Neural-network predictions for known or invented materials (not first-principles results).

Q: What does ML-r2SCAN+rVV10 with HSE06 band edges give for R-3 ZnSnF6(01-12) on Fm-3m Li2Se(110), fit 2?
A: The valence offset (film less substrate) is -5.00 eV.

Task: estimate the ML-r2SCAN+rVV10 with HSE06 band edges result for cubic Ge(110)/tetragonal BaTe2(100).
Answer: valence offset (film less substrate) 0.28 eV

Task: estimate the ML-r2SCAN+rVV10 with HSE06 band edges result for cubic Li2Se(110)/tetragonal Ga2AsP(100) [zincblende (110)].
Answer: valence offset (film less substrate) -1.54 eV

Task: estimate the ML-r2SCAN+rVV10 with HSE06 band edges result for rhombohedral InSe(0001)/rock-salt LiF(100).
Answer: valence offset (film less substrate) 3.90 eV

Task: estimate the ML-r2SCAN+rVV10 with HSE06 band edges result for scheelite CaWO4(001)/hexagonal InGaO3(11-20).
Answer: valence offset (film less substrate) -0.81 eV

Task: estimate the ML-r2SCAN+rVV10 with HSE06 band edges result for tetragonal SrO2(001)/sillenite Bi12GeO20(100).
Answer: valence offset (film less substrate) 0.22 eV

Task: estimate the ML-r2SCAN+rVV10 with HSE06 band edges result for Cmce Ba2PdF6(100) on P63/mmc InSe(0001).
Answer: valence offset (film less substrate) -1.85 eV

Q: What does ML-r2SCAN+rVV10 with HSE06 band edges give for F-43m LuNiSb(100) on P-3m1 CaMg2Sb2(0001)?
A: The valence offset (film less substrate) is 0.68 eV.

Q: What does ML-r2SCAN+rVV10 with HSE06 band edges give for F-43m InAs(110) on Pnma GeSe(001)?
A: The valence offset (film less substrate) is -0.15 eV.

Q: What does ML-r2SCAN+rVV10 with HSE06 band edges give for cubic BaF2(111)/orthorhombic Sr2Ge(001)?
A: The valence offset (film less substrate) is -6.91 eV.

Q: What does ML-r2SCAN+rVV10 with HSE06 band edges give for perovskite YScO3(100)/rhombohedral NaInS2(10-14), fit 2?
A: The valence offset (film less substrate) is -1.20 eV.

Q: What does ML-r2SCAN+rVV10 with HSE06 band edges give for hexagonal GaN(11-20)/zinc-blende AlSb(110)?
A: The valence offset (film less substrate) is -1.69 eV.

Q: What does ML-r2SCAN+rVV10 with HSE06 band edges give for P4/nmm LaOCl(001) on R-3c TeO3(01-12), fit 2?
A: The valence offset (film less substrate) is 2.02 eV.

Task: estimate the ML-r2SCAN+rVV10 with HSE06 band edges result for orthorhombic MgB4(100)/orthorhombic RuAs2(010).
Answer: valence offset (film less substrate) 1.44 eV

Task: estimate the ML-r2SCAN+rVV10 with HSE06 band edges result for P42/mnm TiO2(101) on Pnma GdGaO3(110) (remark: 4f levels left out).
Answer: valence offset (film less substrate) 1.08 eV

Task: estimate the ML-r2SCAN+rVV10 with HSE06 band edges result for Fm-3m BaO(100) on P42/m La2Pd2O5(110).
Answer: valence offset (film less substrate) -0.03 eV

Task: estimate the ML-r2SCAN+rVV10 with HSE06 band edges result for rhombohedral KNdTe2(10-14)/cubic PbS(110) (remark: 4f levels left out).
Answer: valence offset (film less substrate) -0.12 eV

Q: What does ML-r2SCAN+rVV10 with HSE06 band edges give for Fm-3m AgCl(110) on R-3 Zn2SiO4(11-20)?
A: The valence offset (film less substrate) is 1.50 eV.

Task: estimate the ML-r2SCAN+rVV10 with HSE06 band edges result for cubic Na2Se(111)/hexagonal ZnS(0001)A [4H polytype], fit 2.
Answer: valence offset (film less substrate) 0.67 eV

Task: estimate the ML-r2SCAN+rVV10 with HSE06 band edges result for wurtzite-derived Zn2PN3(100)/orthorhombic TiP2S6(100).
Answer: valence offset (film less substrate) 0.93 eV

Task: estimate the ML-r2SCAN+rVV10 with HSE06 band edges result for tetragonal Sr4As2O(001)/post-perovskite CaPtO3(110).
Answer: valence offset (film less substrate) 1.00 eV

Task: estimate the ML-r2SCAN+rVV10 with HSE06 band edges result for cubic SrCl2(111)/cubic Cs2TeCl6(111).
Answer: valence offset (film less substrate) -1.07 eV

Q: What does ML-r2SCAN+rVV10 with HSE06 band edges give for P-62m SrAs(10-10) on F-43m LiZnN(100), fit 2?
A: The valence offset (film less substrate) is 0.44 eV.

Q: What does ML-r2SCAN+rVV10 with HSE06 band edges give for Fm-3m RbF(100) on C2221 Y3TaO7(100)?
A: The valence offset (film less substrate) is -2.77 eV.